Output of a DFT surrogate for real and hypothetical materials (not calculations).

Crystal  Space group  System  Functional  Mean electron effective mass [electron masses]
Zr2TiRu4Sb4  I-42m  -  ML-DFT-r2SCAN  1.08
monoclinic H19C18N4ClO5  Pm  -  ML-r2SCAN+rVV10  8.5
GeSeS  Pmm2  -  ML-r2SCAN+rVV10  0.30
Tb3FeCS7  P63  -  ML-DFT-r2SCAN  4.4
trigonal ZrPo2O6  P-31m  -  ML-DFT-r2SCAN  0.56
monoclinic GaScP2O8  Pc  -  ML-DFT-r2SCAN  5.4
hexagonal MoAgAsS  P63mc  -  ML-DFT-r2SCAN  0.43
triclinic C2H5IN6PbS  P-1  -  ML-r2SCAN+rVV10  2.9
rhombohedral Ca2InNbO6  R3  -  ML-DFT-r2SCAN  2.36
monoclinic ordered SrGe1.5Si0.5O5  P21  carriers: electrons  ML-HSE06 with spin-orbit coupling where it matters, over all directions  0.47
tetragonal Cs2TaCl4F2  I4/mmm  -  ML-r2SCAN+rVV10  16.4
trigonal Ca3Ga3Ge2AsO14  P321  -  ML-DFT-r2SCAN  0.41
rhombohedral K3TlNbO3F3  R3c  -  ML-r2SCAN+rVV10  1.93
monoclinic CaAgBr4  P21/c  -  ML-r2SCAN+rVV10  7.7
trigonal SnMo2O8  P-31c  -  ML-r2SCAN+rVV10, without spin-orbit coupling, over all directions  2.14
monoclinic ThNb2O7  C2/m  -  ML-DFT-r2SCAN  0.99
orthorhombic ZnNiI2F2  Pnma  -  ML-DFT-r2SCAN  6.5
K2ZnSnI6  R3  -  ML-r2SCAN+rVV10  0.60
orthorhombic Cs2PdAuO4  Amm2  -  ML-DFT-r2SCAN  7.1
triclinic ordered Fr2BaTa0.5Nb0.5Be3S7  P-1  -  ML-DFT-r2SCAN  6.8
trigonal TlSrSbI6  P312  -  ML-r2SCAN+rVV10  0.59
Na2InSbSe4  P2/m  -  ML-r2SCAN+rVV10  0.28
DyTaO4  P2/c  -  ML-DFT-r2SCAN  1.84
Hf2Fe2RhIrAl2  P-4m2  -  ML-DFT-r2SCAN  0.92
tetragonal K3Hg2F7  I4/mmm  -  ML-DFT-r2SCAN  0.57
monoclinic MoSiO5  P21/c  -  ML-r2SCAN+rVV10  2.24
CdRuF6  P63  -  ML-DFT-r2SCAN  25.4
orthorhombic SrEr2Te4  Pnma  -  ML-r2SCAN+rVV10  0.43
Ba9As4S15  R3m  -  ML-r2SCAN+rVV10  1.28
monoclinic Na3NbGa2O6  C2/m  -  ML-r2SCAN+U  1.81
triclinic K2Te14H10SeSO10  P-1  -  ML-r2SCAN+rVV10  0.71
monoclinic CsC4O3SF9  P21/c  -  ML-r2SCAN+rVV10  4.2